# ML-estimated elastic constant C11 of Nb0.65Mo0.35: 346 GPa